Output of a DFT surrogate for real and hypothetical materials (not first-principles results):

1. a-HfO2–Sn3Zn interface: ML-r2SCAN (remark: a learned potential made the glass) ideal work of separation with unrelaxed surfaces 0.57 J m⁻²
2. a-Al2O3–In3Pd interface: ML-r2SCAN (remark: a learned potential made the glass) ideal work of separation with unrelaxed surfaces 0.41 J m⁻²